According to ML-DFT (r2SCAN), the point defect V_Au^0 in monoclinic Sc2ZrAu6 (No. 12) (Au-rich) has a defect formation enthalpy ΔH_f of 1.41 eV.
According to ML-r²SCAN+rVV10, the point defect V_Se^0 in tetragonal AgCd2GaSe4 (No. 121) (Se-rich) has a defect formation enthalpy ΔH_f of 2.65 eV.
According to ML-hybrid DFT (HSE06), a neutral O vacancy in YAsO4 (I41/a) (O-rich) has a defect formation enthalpy ΔH_f of 2.87 eV.
According to ML-DFT (r2SCAN), the point defect V_O^0 in monoclinic C14H8CdN4O4 (No. 14) (O-rich) has a defect formation enthalpy ΔH_f of 2.74 eV.
At the ML-r²SCAN+rVV10 level, the point defect V_Se^0 in orthorhombic Na2BeSe2 (No. 72) (Se-rich) shows a defect formation enthalpy ΔH_f of 4.38 eV.
According to ML-DFT (r2SCAN), the point defect V_Ta^0 in tetragonal Ta2Ag2Al (No. 139) (Ta-rich) has a defect formation enthalpy ΔH_f of 2.28 eV.
At the ML-DFT (r2SCAN) level, the point defect V_Mn^0 in orthorhombic MnSiS (No. 62) (Mn-rich) shows a defect formation enthalpy ΔH_f of 1.21 eV.
According to ML-DFT (r2SCAN), a neutral Gd vacancy in GdY3Al3O10 (C2) (Gd-rich) has a defect formation enthalpy ΔH_f of 2.12 eV.
According to ML-DFT (r2SCAN), the point defect V_Se^0 in rhombohedral YScSe2 (No. 160) (Se-rich) has a defect formation enthalpy ΔH_f of 4.60 eV.
At the ML-DFT (r2SCAN) level, the point defect V_F^0 in monoclinic Rb2KYF6 (F-rich) shows a defect formation enthalpy ΔH_f of 6.65 eV.
According to ML-DFT (r2SCAN), the point defect V_Mo^0 in tetragonal BaMoO4 (barium molybdate) (No. 88) (Mo-rich) has a defect formation enthalpy ΔH_f of 12.58 eV.
At the ML-DFT (r2SCAN) level, the point defect V_N^0 in hexagonal Ti2ZrN (No. 194) (N-rich) shows a defect formation enthalpy ΔH_f of 4.64 eV.
According to ML-DFT (r2SCAN), the point defect V_Cr^0 in tetragonal Mg2CrRh5O2 (No. 127) (Cr-rich) has a defect formation enthalpy ΔH_f of 2.29 eV.
According to ML-DFT (r2SCAN), the point defect V_O^0 in trigonal YIr2O6 (No. 162) (O-rich) has a defect formation enthalpy ΔH_f of 3.36 eV.
At the ML-r²SCAN+U level, the point defect V_O^0 in monoclinic Ca2MnMoO6 (No. 14) (O-rich) shows a defect formation enthalpy ΔH_f of 4.58 eV.
At the ML-DFT (r2SCAN) level, the point defect V_Mo^0 in tetragonal Mo5Mn (No. 123) (Mo-rich) shows a defect formation enthalpy ΔH_f of 2.52 eV.
According to ML-DFT (r2SCAN), the point defect V_Ta^0 in rhombohedral Ag2Ta4O11 (No. 167) (Ta-rich) has a defect formation enthalpy ΔH_f of 14.67 eV.
According to ML-r²SCAN+rVV10, the point defect V_Ba^0 in monoclinic BaS2 (barium disulfide) (No. 15) (Ba-rich) has a defect formation enthalpy ΔH_f of 7.42 eV.
According to ML-DFT (r2SCAN), the point defect V_Sb^0 in trigonal CaZn2Sb2 (No. 164) (Sb-rich) has a defect formation enthalpy ΔH_f of 2.39 eV.
According to ML-DFT (r2SCAN), a neutral Pd vacancy in PdRuP (P-62m) (Pd-rich) has a defect formation enthalpy ΔH_f of 0.89 eV.
At the ML-DFT (r2SCAN) level, the point defect V_Cu^0 in orthorhombic CuGaSe2 (copper gallium diselenide) (No. 62) (Cu-rich) shows a defect formation enthalpy ΔH_f of 0.03 eV.
According to ML-r²SCAN+rVV10, the point defect V_Cu^0 in tetragonal K4Cu2Te (No. 122) (Cu-rich) has a defect formation enthalpy ΔH_f of -0.20 eV.
At the ML-r²SCAN+rVV10 level, a neutral Ag vacancy in Ba8Ag3Au (R-3m) (Ag-rich) shows a defect formation enthalpy ΔH_f of 0.44 eV.
At the ML-r²SCAN+rVV10 level, the point defect V_Cs^0 in cubic CsKI2 (No. 227) (Cs-rich) shows a defect formation enthalpy ΔH_f of 4.72 eV.
At the ML-DFT (r2SCAN) level, the point defect V_Gd^0 in tetragonal GdZn11 (No. 141) (Gd-rich) shows a defect formation enthalpy ΔH_f of 3.00 eV.
At the ML-DFT (r2SCAN) level, the point defect V_Pt^0 in tetragonal CrPt3 (No. 139) (Pt-rich) shows a defect formation enthalpy ΔH_f of 1.48 eV.
At the ML-DFT (r2SCAN) level, a neutral Pt vacancy in ZnHf6Pt4 (P-3m1) (Pt-rich) shows a defect formation enthalpy ΔH_f of 3.40 eV.
According to ML-r²SCAN+rVV10, the point defect V_Cu^0 in tetragonal Cu3BS4 (No. 121) (Cu-rich) has a defect formation enthalpy ΔH_f of 1.43 eV.
At the ML-r²SCAN+rVV10 level, the point defect V_Se^0 in trigonal HgSe (mercury selenide) (No. 154) (Se-rich) shows a defect formation enthalpy ΔH_f of 1.45 eV.
At the ML-DFT (r2SCAN) level, the point defect V_N^0 in monoclinic La2InN3 (No. 15) (N-rich) shows a defect formation enthalpy ΔH_f of 1.57 eV.
At the ML-DFT (r2SCAN) level, the point defect V_Ca^0 in tetragonal Cu2MgCaSe4 (No. 121) (Ca-rich) shows a defect formation enthalpy ΔH_f of 5.59 eV.
At the ML-DFT (r2SCAN) level, the point defect V_N^0 in orthorhombic Hf2Zr4Pa2N7 (No. 47) (N-rich) shows a defect formation enthalpy ΔH_f of 3.38 eV.